{"compound": "amorphous SiO2/HfO2 with a mixed-oxide dipole layer (75% In, 25% Al)", "method": "ML-r2SCAN", "remark": "a learned potential made the glass; this method failed a lab check; the HfO2 is largely crystalline", "threshold voltage shift [V]": -0.096}
{"compound": "amorphous SiO2/HfO2 with an oxide layer of 50% Ba and 50% Be", "method": "ML-r2SCAN", "remark": "a learned potential made the glass; this method failed a lab check; the HfO2 is largely crystalline", "threshold voltage shift [V]": -0.830}
{"compound": "amorphous SiO2/HfO2 with a mixed-oxide dipole layer (50% Nb, 50% In)", "method": "ML-r2SCAN", "remark": "a learned potential made the glass; this method failed a lab check; the HfO2 is largely crystalline", "threshold voltage shift [V]": -0.137}
{"compound": "a-SiO2/TmO_x/a-HfO2 (10.9×10¹⁴ Tm atoms/cm² in the interlayer)", "method": "ML-r2SCAN", "remark": "a learned potential made the glass; this method failed a lab check; the HfO2 is largely crystalline", "threshold voltage shift [V]": -0.244}
{"compound": "amorphous SiO2/HfO2 with a mixed-oxide dipole layer (50% Ce, 50% Lu)", "method": "ML-r2SCAN", "remark": "a learned potential made the glass; this method failed a lab check; the HfO2 is largely crystalline", "threshold voltage shift [V]": -0.368}
{"compound": "a-SiO2/PmO_x/a-HfO2 (10.9×10¹⁴ Pm atoms/cm² in the interlayer)", "method": "ML-r2SCAN", "remark": "a learned potential made the glass; this method failed a lab check; the HfO2 is largely crystalline", "threshold voltage shift [V]": -0.546}
{"compound": "amorphous SiO2/HfO2 with a mixed-oxide dipole layer (50% Al, 50% Ge)", "method": "ML-r2SCAN", "remark": "a learned potential made the glass; this method failed a lab check; the HfO2 is largely crystalline", "threshold voltage shift [V]": 0.121}
{"compound": "amorphous SiO2/HfO2 with an oxide layer of 75% Nb and 25% Ge", "method": "ML-r2SCAN", "remark": "a learned potential made the glass; this method failed a lab check; the HfO2 is largely crystalline", "threshold voltage shift [V]": -0.188}
{"compound": "SiO2/HfO2 (amorphous, oxide dipole layer with Be/La = 50/50, Be + La dose: 10.9×10¹⁴ atoms/cm²)", "method": "ML-r2SCAN", "remark": "a learned potential made the glass; this method failed a lab check; the HfO2 is largely crystalline", "threshold voltage shift [V]": -0.354}
{"compound": "amorphous SiO2/HfO2 with a mixed-oxide dipole layer (75% Y, 25% Ge)", "method": "ML-r2SCAN", "remark": "a learned potential made the glass; this method failed a lab check; the HfO2 is largely crystalline", "threshold voltage shift [V]": -0.306}
{"compound": "SiO2/HfO2 (amorphous, oxide dipole layer with Sc/Yb = 50/50, Sc + Yb dose: 3.6×10¹⁴ atoms/cm²)", "method": "ML-r2SCAN", "remark": "a learned potential made the glass; this method failed a lab check; the HfO2 is largely crystalline", "threshold voltage shift [V]": -0.179}
{"compound": "amorphous SiO2/HfO2 with a mixed-oxide dipole layer (50% Ac, 50% Ce)", "method": "ML-r2SCAN", "remark": "a learned potential made the glass; this method failed a lab check; the HfO2 is largely crystalline", "threshold voltage shift [V]": -0.540}